According to ML-hybrid DFT (HSE06), the (100) surface of BaCd2F12 [C2] (from the bulk band edges) has an ionization energy of 9.92 eV. At the ML-r2SCAN+rVV10 with HSE06 band edges level, P-4m2 AlGaAs2(112) [zincblende (110)] on F-43m AlAs(100) shows a valence band offset Ev(film) − Ev(substrate) of 0.31 eV. At the ML-r2SCAN with HSE06 band edges level, BePd in contact with c-BN (001) (remark: this method failed a lab check) shows an Ec − EF at the interface of 3.05 eV. According to ML-DFT (r2SCAN), a (100)-oriented Sc₅AuCu₄ surface [P4/m, #83] has an E_vac − EF of 3.56 eV. According to ML-r2SCAN+rVV10, glassy Zn₀.₄₉In₀.₂₇Ge₀.₂₄O₁.₃₈ (remark: a learned potential made the glass) has a dens. of 5.68 g/cm3. At the ML-r2SCAN+rVV10 level, Ca4Y2PC4 [C2/c] shows a bulk elastic modulus of 54 GPa. According to ML-DFT (r2SCAN), Ag₂HgSnSe₃S [Cm, #8] has a shear modulus of elasticity of 12.5 GPa. According to ML-r2SCAN+rVV10, glassy Te₀.₅₆Ge₀.₂₇S₀.₁₂Sb₀.₀₅ (remark: a learned potential made the glass) has a dens. of 5.11 g/cm3. According to ML-hybrid DFT (HSE06), Os₂HfGe [Fm3̄m, #225] has an estimated bandgap of 0.64 eV. At the ML-HSE06+SOC level, Si0.59375Ge0.40625/Si0.15625Ge0.84375 on Ge(001) (remark: this method failed a lab check) shows a conduction band offset Ec(second layer) − Ec(first layer) of 0.45 eV. At the ML-DFT (LDA) level, Ta₆B₄C₅ [C2/m, #12] shows a bulk elastic modulus of 335 GPa. At the ML model of a dielectric-dependent hybrid+SOC level, β-Lu₂O₃/β-Al₀.₂₅In₀.₂₅Ga₁.₅O₃ grown on β-Al₀.₂₅Ga₁.₇₅O₃(001) (remark: this method failed a lab check) shows a valence band offset Ev(first layer) − Ev(second layer) of 0.58 eV. At the ML-DFT (r2SCAN) level, BaLaPd₂As₂ [P3̄m1, #164] shows a formation energy from the elements of -1.26 eV per atom. According to ML-DFT (r2SCAN), a (211)-oriented Cu3Au-type VPt₃ surface has a surface energy of 2.20 J/m². According to ML-DFT (r2SCAN), CaWO4 [P2/c] has an average linear thermal expansion coefficient at 300 K of 11.2 ppm/°C. According to ML-DFT (r2SCAN), glassy Se₀.₈₄Ge₀.₀₉Sb₀.₀₄Te₀.₀₃ (remark: a learned potential made the glass) has a static relative permittivity εr of 9.9.